Neural-network predictions for known or invented materials (not first-principles results)

Task: estimate the ML-r²SCAN result for Cu₃CrS₄ [P-43m].
Answer: total DOS at the Fermi energy 0.357 per eV per atom